Estimated by a model fitted to DFT

- PdGe(111) (Pnma) on top of Ge(111) (Fd$\bar{3}$m): estimated r²SCAN+rVV10 (remark: this method failed a lab check: work of separation) separation work 1.98 J/m^2
- P4/mcc NbTe4(100) on P-6m2 LiPd(10-10): estimated r²SCAN+rVV10 separation work 1.57 J/m^2